formula	symmetry	system	theory	surface energy [J/m2]
BaNi2As2	I4/mmm	(101) surface	ML-DFT (r2SCAN)	0.74